Predictions of a model fitted to DFT for materials that may not exist (not calculations):

With ML-r2SCAN and r2SCAN+rVV10, we obtain for hexagonal CaSr₂Te₃ (calcium strontium telluride) (space group P6₃, No. 173) an electronic permittivity of 5.60.
Calculations on orthorhombic ordered Ra₂SbSe₀.₅S₃.₅ (space group Cmmm, No. 65) with ML-r2SCAN yield an electronic permittivity by r2SCAN of 6.09.